Neural-network predictions for real and hypothetical materials.

ML-DFT (r2SCAN) run on monoclinic MnRe4IrO12 in C2, monoclinic finished: largest atomic moment = 4.1 μB